Li2K7NbV2Te12 [Cmm2], (001) surface
functional: ML-r2SCAN meta-GGA
surface energy: 0.17 J/m²

AlxGa1−xN (x = 0.8125)/InxAl1−xN (x = 0.0625) heterostructure, pseudomorphic on GaN(10−10)
functional: ML-HSE06+SOC
remark: this method failed a lab check
hole barrier from the first layer into the second: 0.08 eV

Pb3Pd on amorphous ZrO2
functional: ML-r2SCAN meta-GGA
remark: a learned potential made the glass
unrelaxed work of separation: 0.20 J/m²

Zr [P6/mmm], isolated Ga impurity
functional: ML-r2SCAN meta-GGA
heat of solution from its element: -0.85 eV

Ba7Ir4Pd [Cm]
functional: ML-r2SCAN meta-GGA
formation energy: -0.23 eV per atom

Zr3In2Sn [Cmmm], migration of the Zr interstitial, path: the easiest
functional: ML-r²SCAN on a learned potential's paths
migration barrier: 0.44 eV

CaInUO4 [Imma]
functional: ML-r²SCAN+U
remark: without LO-TO splitting
highest zone-center phonon: 563 cm⁻¹

NaBi5Nb4O18 [Cm], (001) surface, from the bulk band edges
functional: ML-HSE06 hybrid DFT
ionization energy: 6.70 eV

Ra2SiO3(CN2) [P-62m]
functional: ML-PBE0
remark: without LO-TO splitting
highest zone-center phonon: 2178 cm⁻¹

Li3LuV2O8 [P4332], neutral O vacancy, O-rich
functional: ML-r2SCAN meta-GGA
formation energy: 5.37 eV

UB4 [P63/mmc], (10-12) surface
functional: ML-r²SCAN+rVV10
surface energy: 2.89 J/m²

Li11Co2O8 [Pmm2]
functional: ML-HSE06 hybrid DFT
electronic permittivity: 3.27

β-Al0.75In0.5Ga0.75O3/β-Al1.5In0.25Ga0.25O3 heterostructure, pseudomorphic on β-Al0.75Ga1.25O3(−201)
functional: an ML model of a dielectric-dependent hybrid+SOC
remark: this method failed a lab check
electron barrier from the first layer into the second: 0.87 eV

LaIrSiN [P4/nmm]
functional: ML-DFT (PBEsol)
phonon-limited resistivity at 300 K: 27.9 μΩ cm

Zn0.9375Cd0.0625Se0.1875Te0.8125/GaSb heterostructure, pseudomorphic on GaSb(001)
functional: ML-HSE06+SOC
remark: this method failed a lab check
hole barrier from the first layer into the second: -0.79 eV

bct In, isolated Co impurity
functional: ML-r2SCAN meta-GGA
heat of solution from its element: 1.48 eV

ZnPt5Ga2 [I4/mmm]
functional: ML-r2SCAN meta-GGA
shear modulus: 74 GPa

Fe3Rh2Co4 [C2/m]
functional: ML-r2SCAN meta-GGA
shear modulus: 85 GPa

amorphous ZnO-TiO2-Ga2O3-Al2O3 (18.2 mol% TiO2, 5.3 mol% Ga2O3 and 1.6 mol% Al2O3, balance ZnO)
functional: ML-r²SCAN+rVV10
remark: a learned potential made the glass
density: 5.14 g/cm³

Ca3Fe4Ga4 [I-43m]
functional: ML-r2SCAN meta-GGA
plasma frequency: 1.44 eV

amorphous Zr52Se48
functional: ML-r²SCAN+rVV10
remark: a learned potential made the glass
density: 6.04 g/cm³

CaFeZrTaO7 [C2/c]
functional: ML-r²SCAN+U
hole mass: 5.8 m_e

HfAl4Ga2O11 [Pmma], interstitial H (H_i)
functional: ML-HSE06 hybrid DFT
remark: further charges may be stable
transition level above valence band (+1/0): 4.53 eV

HfSi/a-Al2O3, with 7 interfacial O atoms per nm²
functional: ML-r2SCAN meta-GGA
remark: a learned potential made the glass; this method failed a lab check
effective work function: 4.08 eV